Q: What does ML-HSE06 give for cubic Hf1 Pt1 Sn1 (space group F-43m, cubic)?
A: The electronic part of the relative permittivity (ε<sub>el</sub>) is 14.2.